compound  space group  case  method  remark  result
Eu3Cu3Zn  C2/m  -  ML-r²SCAN  -  estimated band gap 0.00 eV
Ga0.75Al0.25Sb/Al0.4375In0.5625As on In0.25Al0.75Sb(001)  -  -  ML-HSE06+SOC  this method failed a lab check  conduction band discontinuity ΔEc (positive if higher in In0.5625Al0.4375As) -0.49 eV
CdTe/Hg0.6875Cd0.3125S0.125Se0.0625Te0.8125 on CdTe(110)  -  -  ML-HSE06+SOC  this method failed a lab check  valence band discontinuity ΔEv (positive if higher in CdTe) -0.29 eV
ZrBi  Fm-3m  -  ML-r²SCAN  -  estimated band gap 0.00 eV
alpha-NaFeO2-type KCeS2  -  -  ML-r²SCAN  -  estimated band gap 0.76 eV
amorphous Ge59In34Se7  -  -  ML-r²SCAN+rVV10  a learned potential made the glass  dens. 5.94 g/cm3
MgCdSeS  Pca21  temperature: 300  ML-r²SCAN  -  isotope-pure κph at T = 300 K, averaged over directions (BTE, r2SCAN) 5.7 W m⁻¹ K⁻¹
amorphous Si–Al–O–N (30 at.% Si, 7 at.% Al, 47.9 at.% O and 15.1 at.% N)  -  -  ML-r²SCAN+rVV10  a learned potential made the glass  formation energy per atom (E_form) -2.46 eV per atom
Sr24ZrTi7O40  I-4m2  -  ML-r²SCAN  -  ΔEf -3.23 eV per atom
Ga2AsP (100) [zincblende (110)]/tetragonal HfO2 (001) stack, coincidence cell 2  -  -  ML-r²SCAN+rVV10 with HSE06 band edges  -  valence band discontinuity ΔEv (positive if higher in Ga2AsP) 4.00 eV
ZnTe (001)–TaIr3 interface  -  -  ML-r²SCAN with HSE06 band edges  this method failed a lab check  n-type SBH 1.49 eV
SrPAsS4  Pnma  (101) surface  ML-r²SCAN+rVV10  -  E_surf 0.31 J/m²